Q: What does ML-DFT (r2SCAN) give for ZnCa₂N₂ [I4/mmm, #139]?
A: The m_h* is 0.94 mₑ.

Q: What does ML-DFT (r2SCAN) give for GaSm₃O₆ [Cmc2₁, #36]?
A: The m_h* is 2.37 mₑ.

Q: What does ML-DFT (r2SCAN) give for TcNaRbF₆ [P3̄1c, #163]?
A: The m_h* is 47 mₑ.

Q: What does ML-DFT (r2SCAN) give for Sr3Pt2RhF18 [Pmc21]?
A: The m_h* is 22.1 mₑ.

Task: estimate the ML-DFT (r2SCAN) result for PdLaPSe₄ [I4/mcm, #140].
Answer: m_h* 0.96 mₑ

Task: estimate the ML-DFT (r2SCAN) result for V₃Ga₂MgO₈ [C2/m, #12].
Answer: m_h* 4.6 mₑ

Q: What does ML-r2SCAN+U give for MgCrO₅As [C2/c, #15]?
A: The m_h* is 4.9 mₑ.

Task: estimate the ML-DFT (r2SCAN) result for Ga₂ZnSiAs₄ [I4̄, #82].
Answer: m_h* 0.37 mₑ

Task: estimate the ML-r2SCAN+rVV10 result for ScS₂ [C2/m, #12].
Answer: m_h* 0.69 mₑ

Task: estimate the ML-r2SCAN+rVV10 result for Sc₂Ba₃S₆ [I4/mmm, #139].
Answer: m_h* 0.83 mₑ

Q: What does ML-r2SCAN+rVV10 give for C₁₆H₁₈Br₂Os₂OZn [P1̄, #2]?
A: The m_h* is 16.7 mₑ.

Q: What does ML-r2SCAN+rVV10 give for C₁₁H₉ClN₂ [P1̄, #2]?
A: The m_h* is 7.3 mₑ.